Machine-learning estimates, not calculations

1. cubic ScAl3(111)/monoclinic CuAl(001): surrogate r2SCAN+rVV10 work of separation W_sep 2.6 J m-2
2. hexagonal Pd2Si(0001)/TiSi2(001) (Fddd): surrogate r2SCAN+rVV10 work of separation W_sep 3.2 J m-2
3. Pnma ZrPtGe(100) on I4/mmm BaO2(001): surrogate r2SCAN+rVV10 (remark: this method failed a lab check: work of separation) work of separation W_sep 6.9 J m-2
4. Fm-3m Co(110) on P6/mmm ScB2(10-11): surrogate r2SCAN+rVV10 work of separation W_sep 3.3 J m-2
5. Fm-3m LaH2(111) on P63/mmc Sc2O2S(0001): surrogate r2SCAN+rVV10 (remark: this method failed a lab check: work of separation) work of separation W_sep 0.9 J m-2
6. P6422 TaSi2(0001) on Fm-3m Ag(100): surrogate r2SCAN+rVV10 work of separation W_sep 2.4 J m-2
7. W(100) (Im-3m)/tetragonal RuIn3(001): surrogate r2SCAN+rVV10 (remark: this method failed a lab check: work of separation) work of separation W_sep 3.8 J m-2
8. Pnma Cr3C2(001) on Pnma GdScO3(100): surrogate r2SCAN+rVV10 (remark: this method failed a lab check: work of separation) work of separation W_sep 2.3 J m-2
9. I4/mmm TiGa3(112) on I-42d ZnSnAs2(100): surrogate r2SCAN+rVV10 (remark: this method failed a lab check: work of separation) work of separation W_sep 1.4 J m-2
10. P4/mmm CoPt(001) on P63/mmc Ru(10-10): surrogate r2SCAN+rVV10 work of separation W_sep 5.1 J m-2
11. I-42d AgInSe2(101) on Fm-3m CaF2(110): surrogate r2SCAN+rVV10 work of separation W_sep 0.3 J m-2
12. P6/mmm Li3N(11-20) on P-6m2 GaSe(0001): surrogate r2SCAN+rVV10 work of separation W_sep 0.6 J m-2
13. hexagonal ThNi2(10-11)/orthorhombic YGe(001): surrogate r2SCAN+rVV10 work of separation W_sep 2.3 J m-2
14. cubic NbO(100)/tetragonal TaRu(111): surrogate r2SCAN+rVV10 work of separation W_sep 4.2 J m-2
15. TiO2(112) (I41/amd)/orthorhombic InGaN2(010) [wurtzite (10-10)]: surrogate r2SCAN+rVV10 work of separation W_sep 1.2 J m-2
16. hexagonal Ti3AlC2(0001)/orthorhombic Sr2Si(100): surrogate r2SCAN+rVV10 (remark: this method failed a lab check: work of separation) work of separation W_sep 1.8 J m-2
17. R-3m PtTe(0001) on Cmcm TiSi2(010): surrogate r2SCAN+rVV10 work of separation W_sep 1.7 J m-2
18. orthorhombic PtGeSe(010)/orthorhombic PbZrO3(001): surrogate r2SCAN+rVV10 work of separation W_sep 0.7 J m-2
19. rhombohedral Bi(01-12)/cubic HgPo(110): surrogate r2SCAN+rVV10 work of separation W_sep 0.8 J m-2
20. cubic ZrIr3(111)/cubic Li3Sb(111): surrogate r2SCAN+rVV10 (remark: this method failed a lab check: work of separation) work of separation W_sep 1.8 J m-2
21. cubic Ta(111)/cubic YMg(111): surrogate r2SCAN+rVV10 work of separation W_sep 3 J m-2
22. tetragonal TiAl(101)/orthorhombic Mg2SiO4(100): surrogate r2SCAN+rVV10 (remark: this method failed a lab check: work of separation) work of separation W_sep 1.1 J m-2
23. orthorhombic SrSn(001)/cubic YNiBi(110): surrogate r2SCAN+rVV10 (remark: this method failed a lab check: work of separation) work of separation W_sep 1.3 J m-2
24. orthorhombic Zr2Se(100)/cubic LaNi2(110): surrogate r2SCAN+rVV10 work of separation W_sep 2.2 J m-2